Estimates for ideal, clean interfaces

| Formula | Theory | Work of interfacial separation [J/m²] |
|---|---|---|
| Pm-3m YZn(100) on Pm-3n Nb3Au(100) | ML-predicted r2SCAN+rVV10 | 3.54 |
| CoGa(110) [Pm-3m] on a LaPt2(111) [Fd-3m] substrate | ML-predicted r2SCAN+rVV10 | 2.74 |